Estimates for ideal, clean interfaces

At the estimated r2SCAN+rVV10 level, RbCl (100) on a BaS (100) substrate shows a work of separation of 0.6 J/m^2.
According to estimated r2SCAN+rVV10, Cs (110) on a MoGe2 (001) substrate has a work of separation of 1.3 J/m^2.
At the estimated r2SCAN+rVV10 level, Ti2GaC (0001) on a Ru (10-10) substrate shows a work of separation of 5.9 J/m^2.
According to estimated r2SCAN+rVV10, Ni (111) on a Gd2BiO2 (101) substrate has a work of separation of 1.9 J/m^2.
At the estimated r2SCAN+rVV10 level, AgGaS2 (110) on a Sr2Si (001) substrate shows a work of separation of 1.4 J/m^2.
According to estimated r2SCAN+rVV10, FeNi (001) on a SrMoO4 (001) substrate (remark: this method failed a lab check: work of separation) has a work of separation of 1.6 J/m^2.
At the estimated r2SCAN+rVV10 level, NdTe (100) on a Sb2Te3 (0001) substrate (remark: this method failed a lab check: work of separation) shows a work of separation of 0.6 J/m^2.
According to estimated r2SCAN+rVV10, Pnma LaYO3(110) on Fm-3m GeTe(110) has a work of separation of 0.7 J/m^2.
At the estimated r2SCAN+rVV10 level, Ag (111) on a Ti3O (10-11) substrate shows a work of separation of 2.8 J/m^2.
At the estimated r2SCAN+rVV10 level, WSi2 (001) on a ZnSe (110) substrate (remark: this method failed a lab check: work of separation) shows a work of separation of 0.9 J/m^2.
According to estimated r2SCAN+rVV10, CuAu3 (111) on a ScAlO3 (110) substrate (remark: this method failed a lab check: work of separation) has a work of separation of 0.9 J/m^2.
At the estimated r2SCAN+rVV10 level, KZnF3 (110) on an YScO3 (001) substrate shows a work of separation of 2.3 J/m^2.
At the estimated r2SCAN+rVV10 level, MgAu (111) on a Be (0001) substrate shows a work of separation of 2.4 J/m^2.
According to estimated r2SCAN+rVV10, P63/mmc Ti2AlN(0001) on Fm-3m ThN(111) has a work of separation of 3.8 J/m^2.
According to estimated r2SCAN+rVV10, TmIn3 (110) on a BeF2 (10-11) substrate (remark: this method failed a lab check: work of separation) has a work of separation of 1 J/m^2.
At the estimated r2SCAN+rVV10 level, ScRh3 (100) on an ErMg (100) substrate shows a work of separation of 4.6 J/m^2.
According to estimated r2SCAN+rVV10, RbBr (100) on a Ca2Sn (100) substrate has a work of separation of 0.6 J/m^2.
According to estimated r2SCAN+rVV10, NbIr3 (110) on a Pt (110) substrate has a work of separation of 6.7 J/m^2.
According to estimated r2SCAN+rVV10, Sr3SnO (110) on a ScTaO4 (110) substrate (remark: this method failed a lab check: work of separation) has a work of separation of 1.4 J/m^2.
At the estimated r2SCAN+rVV10 level, NiSi2 (111) on an Ag2ZnSiS4 (010) substrate (remark: this method failed a lab check: work of separation) shows a work of separation of 1 J/m^2.
According to estimated r2SCAN+rVV10, BaAg5 (0001) on a LiF (100) substrate (remark: this method failed a lab check: work of separation) has a work of separation of 0.5 J/m^2.
At the estimated r2SCAN+rVV10 level, Lu (10-10) on a KLaO2 (10-14) substrate (remark: this method failed a lab check: work of separation) shows a work of separation of 1.1 J/m^2.
At the estimated r2SCAN+rVV10 level, Al (110) on a t-HfO2 (001) substrate (remark: this method failed a lab check: work of separation) shows a work of separation of 1.2 J/m^2.
At the estimated r2SCAN+rVV10 level, NiGe (001) on a Co2FeSi (111) substrate shows a work of separation of 4.1 J/m^2.